At the ML-r²SCAN+rVV10 with HSE06 band edges level, bcc K(110) deposited on cubic LiI(111) (remark: this method failed a lab check) shows an n-type SBH of 1.1 eV.

At the ML-r²SCAN+rVV10 with HSE06 band edges level, orthorhombic Hf3AlN(001) deposited on rhombohedral Sb2Te3(0001) (remark: this method failed a lab check) shows an n-type SBH of -0.1 eV.

At the ML-r²SCAN+rVV10 with HSE06 band edges level, tetragonal TaO2(100) deposited on rhombohedral KPrS2(10-14) (remark: this method failed a lab check; 4f levels left out) shows an n-type SBH of 0.6 eV.

At the ML-r²SCAN+rVV10 with HSE06 band edges level, I4/mmm ZrH2(101) on R-3m BaTiF6(11-20) (remark: this method failed a lab check) shows an n-type SBH of 0.5 eV.

According to ML-r²SCAN+rVV10 with HSE06 band edges, rhombohedral Ti5Al2C3(0001) deposited on tetragonal BaSrTi2O6(100) [perovskite (110)] (remark: this method failed a lab check) has an n-type SBH of 0.0 eV.

At the ML-r²SCAN+rVV10 with HSE06 band edges level, C49 ZrSi2(001) deposited on rock-salt TbN(100) (remark: this method failed a lab check; 4f levels left out) shows an n-type SBH of -0.3 eV.

According to ML-r²SCAN+rVV10 with HSE06 band edges, L10 MnPt(110) deposited on cubic BeS(110) (remark: this method failed a lab check) has an n-type SBH of 1.8 eV.

At the ML-r²SCAN+rVV10 with HSE06 band edges level, P63/mmc Ti(0001) on F-43m AlAs(110) (remark: this method failed a lab check) shows an n-type SBH of 0.6 eV.

According to ML-r²SCAN+rVV10 with HSE06 band edges, AlB2-type YSi2(10-10) deposited on orthorhombic SnS(100) (remark: this method failed a lab check) has an n-type SBH of 0.7 eV.

According to ML-r²SCAN+rVV10 with HSE06 band edges, Fm-3m Pd(100) on Pca21 CoAsS(010) (remark: this method failed a lab check) has an n-type SBH of 0.8 eV.

According to ML-r²SCAN+rVV10 with HSE06 band edges, α-Al(111) deposited on β-SiB3(100), fit 2 (remark: this method failed a lab check) has an n-type SBH of 0.8 eV.

At the ML-r²SCAN+rVV10 with HSE06 band edges level, cubic TiW(110) [bcc (110)] deposited on hexagonal AlN(11-20), fit 3 (remark: this method failed a lab check) shows an n-type SBH of 2.3 eV.

At the ML-r²SCAN+rVV10 with HSE06 band edges level, cubic MgPd(110) deposited on orthorhombic Al2TiO5(011) (remark: this method failed a lab check) shows an n-type SBH of 0.6 eV.

At the ML-r²SCAN+rVV10 with HSE06 band edges level, fcc Pb(111) deposited on monoclinic YTaO4(010) (remark: this method failed a lab check) shows an n-type SBH of 0.8 eV.

According to ML-r²SCAN+rVV10 with HSE06 band edges, tetragonal TiAlN2(001) [rock salt (100)] deposited on orthorhombic Sr2PdO3(001) (remark: this method failed a lab check) has an n-type SBH of 0.5 eV.

At the ML-r²SCAN+rVV10 with HSE06 band edges level, tetragonal TiAl(101) deposited on orthorhombic InS(100), fit 2 (remark: this method failed a lab check) shows an n-type SBH of 0.1 eV.

At the ML-r²SCAN+rVV10 with HSE06 band edges level, tetragonal MnIr(101) deposited on InSe(0001) [P-6m2] (remark: this method failed a lab check) shows an n-type SBH of 0.1 eV.

At the ML-r²SCAN+rVV10 with HSE06 band edges level, cubic TaN(100) deposited on orthorhombic MoO3(100) (remark: this method failed a lab check) shows an n-type SBH of 0.2 eV.

According to ML-r²SCAN+rVV10 with HSE06 band edges, Im-3m Mo(111) on R-3c TeO3(01-12), fit 4 (remark: this method failed a lab check) has an n-type SBH of -0.3 eV.

According to ML-r²SCAN+rVV10 with HSE06 band edges, cubic RuAl(110) deposited on orthorhombic KNbO3(100) (remark: this method failed a lab check) has an n-type SBH of 0.0 eV.

At the ML-r²SCAN+rVV10 with HSE06 band edges level, cubic Laves phase ScNi2(100) deposited on α-BaCu2S2(100) (remark: this method failed a lab check) shows an n-type SBH of 0.9 eV.

According to ML-r²SCAN+rVV10 with HSE06 band edges, hexagonal Nd(0001) deposited on orthorhombic Ag2GeO3(001) (remark: this method failed a lab check; 4f levels left out) has an n-type SBH of -0.2 eV.

At the ML-r²SCAN+rVV10 with HSE06 band edges level, cubic SrMg(100) deposited on hexagonal AlN(10-10), fit 2 (remark: this method failed a lab check) shows an n-type SBH of 2.5 eV.

At the ML-r²SCAN+rVV10 with HSE06 band edges level, hexagonal HfB2(10-11) deposited on cubic GaN(110) (remark: this method failed a lab check) shows an n-type SBH of 0.7 eV.

At the ML-r²SCAN+rVV10 with HSE06 band edges level, P63/mmc Ru(10-11) on Pnma CaSc2O4(001) (remark: this method failed a lab check) shows an n-type SBH of 2.0 eV.

At the ML-r²SCAN+rVV10 with HSE06 band edges level, α-W(111) deposited on tetragonal LaOF(001) (remark: this method failed a lab check) shows an n-type SBH of 2.8 eV.

At the ML-r²SCAN+rVV10 with HSE06 band edges level, cubic MgPd(110) deposited on HfO2(010) [Pbca] (remark: this method failed a lab check) shows an n-type SBH of 1.4 eV.

At the ML-r²SCAN+rVV10 with HSE06 band edges level, rhombohedral NiS(11-20) deposited on hexagonal BeO(10-10) (remark: this method failed a lab check) shows an n-type SBH of 5.6 eV.

According to ML-r²SCAN+rVV10 with HSE06 band edges, cubic La(100) deposited on orthorhombic Ag2BaSnS4(001) (remark: this method failed a lab check) has an n-type SBH of 0.4 eV.

According to ML-r²SCAN+rVV10 with HSE06 band edges, tetragonal Hf3Si2(100) deposited on cubic SrS(100) (remark: this method failed a lab check) has an n-type SBH of 0.4 eV.

According to ML-r²SCAN+rVV10 with HSE06 band edges, P63/mmc Re(0001) on P3121 Te(10-10) (remark: this method failed a lab check) has an n-type SBH of 0.3 eV.

At the ML-r²SCAN+rVV10 with HSE06 band edges level, CsCl-type NdCd(111) deposited on cubic Rb2Se(111) (remark: this method failed a lab check; 4f levels left out) shows an n-type SBH of -0.1 eV.